Approximate values from a learned model for materials that may not exist (not simulated directly)

[ML-r2SCAN] RbAlTe2 (rubidium aluminum telluride) [I4/mcm, No. 140]: elastic stiffness constant C44 = 12.8 GPa
[ML-r²SCAN+rVV10] Al3OSe3 [P21/m, No. 11]: elastic stiffness constant C44 = 18.4 GPa
[ML-r2SCAN] Sc2DyAs (scandium dysprosium arsenide) [Cmcm, No. 63]: elastic stiffness constant C44 = 45.9 GPa
[ML-r2SCAN] MgAl2SeS3 [P1]: elastic stiffness constant C44 = 32.4 GPa
[ML-r²SCAN+rVV10] In4H12N6O3 [P-1, No. 2]: elastic stiffness constant C44 = 14.7 GPa
[ML-r2SCAN] intermetallic CaCe4In5 [P21/m, No. 11]: elastic stiffness constant C44 = 36.4 GPa
[ML-r2SCAN] intermetallic Sr3MgRh3 [C2/m, No. 12]: elastic stiffness constant C44 = 25.4 GPa
[ML-r2SCAN] intermetallic MgCr4Ga [P4/mmm, No. 123]: elastic stiffness constant C44 = 95.4 GPa
[ML-r2SCAN] intermetallic ScAl3Cr24Ni4 [I4/m, No. 87]: elastic stiffness constant C44 = 91.5 GPa
[ML-r2SCAN] Ba5In4GaFe4Tc [Pmmm, No. 47]: elastic stiffness constant C44 = 19.0 GPa
[ML-r2SCAN] intermetallic Pd3Cu2Zn [P4/mmm, No. 123]: elastic stiffness constant C44 = 99.2 GPa
[ML-r2SCAN] intermetallic Zr3CrZn8 [R3m, No. 160]: elastic stiffness constant C44 = 70.4 GPa
[ML-r2SCAN] Ba3ZrGeS2 [Immm]: elastic stiffness constant C44 = 12.8 GPa
[ML-r2SCAN] Sr6Al2Zn5Ag2 [P-62m]: elastic stiffness constant C44 = 18.6 GPa
[ML-r²SCAN+rVV10] Ba2IrTlN (barium iridium thallium nitride) [P4/mmm, No. 123]: elastic stiffness constant C44 = 21.8 GPa
[ML-r2SCAN] Sc2HfRh3Si4 (scandium hafnium rhodium silicide) [P-4m2, No. 115]: elastic stiffness constant C44 = 46.3 GPa